ML estimates for real and hypothetical materials.

When Ca6InCr(BO3)6 (R-3) (300 K) is calculated with ML-r²SCAN+U, the heat-capacity-weighted relative anharmonic linewidth (% of phonon frequency) is 2.3.
When Pnnm Zr2Se(010) on Fm-3m TiN(100), fit 2 is calculated with ML-r²SCAN+rVV10, the ΔΦ (Zr2Se relative to TiN) is 0.9 eV.
We ran ML-r2SCAN on LaTa6N3S6 (C2/m) and found that its predicted fundamental gap including spin–orbit effects is 0.0 eV.
We ran ML-r2SCAN on OsAsS (P21/c) (at 300 K) and found that its median MFP of heat-carrying phonons is 142 nm.
We ran ML-r²SCAN+rVV10 on Sr2GeAsSb (P2_1/m) and found that its minimum plasma energy ħω_p is 0.6 eV.
We ran ML-HSE06 on Ba4Mg9Zn2In6Se24 (R3) and found that its birefringence δ is 0.02.
We ran ML-r²SCAN + spin-orbit coupling on Mg3Sn3Ge2Sb2I16 (P1) and found that its spin-splitting strength α in the conduction band is 0.263 eV Å.
When Hf7V2CuAs5P2 (P-4m2) is calculated with ML-r2SCAN, the reflectivity for light of wavelength 650 nm is 50 %.
We ran ML-r²SCAN with HSE06 band edges on the Cu_Ta defect in Cu6TaVTe8 (F-43m) (at the defect's most favorable μ limit) (remark: further charges may be stable) and found that its defect formation energy of the +2 charge state for E_F at the valence band edge is 1.1 eV.
We ran ML-r2SCAN on K2GeSi3O9 (Cmcm) and found that its κ_L,min is 1.5 W m-1 K-1.
When Ta3Zn5W2O15F5 (P2_1/m) is calculated with ML-r²SCAN+U, the C11 is 242 GPa.
When MgCd2S3 (Imm2) (300 K) is calculated with ML-r²SCAN+rVV10, the percentage contribution of tunneling to thermal conductivity is 1.